Estimates, from a fitted model

compound | ML-estimated lattice constant [nm]
V6TbGe6 (P6/mmm), 0.5234
Ni0.92Pt0.08 (Im-3m), 0.4981
MnSrSi (P4/nmm), 0.4329
SnMgAs2 (I-42d), 0.6087
Ca2CeGe2 (P4/mbm), 0.719
AuEuSb2 (Fm-3m), 0.4713
Ca5Sm8Cu4O21 (I4/m), 0.669
In3Hf4 (P6/mmm), 0.791
Rh2Sb2Y (P4/nmm), 0.4491
Li0.02Cd1.98Sn0.2Ge0.8 (Fm-3m), 0.852
Mg2P0.72Ir4.7Ni0.3B2 (P4/mbm), 1.012
Pt6TiO8 (P6_3mc), 0.5764
La0.84Sr0.16CoO3 (R-3c), 0.5814
LaTa3.92Nb0.08P12 (Im-3), 0.777
KSn2Sb10Ir4 (Im-3), 0.977
InCu (Fd-3m), 0.643
Ca6Ni21Te2 (Fm-3m), 0.668
BaCs4As6O18 (P31c), 1.019
Au2GaSr (Fm-3m), 0.6185
Ni2B2Sm (I4/mmm), 0.4398
HfCr3P (P-42_1m), 0.736
K3Nb3(AlO6)2 (P-62m), 0.903
Ca7Hf3 (P63/mmc), 0.6251
TmAl3Ge7 (R-3c), 0.672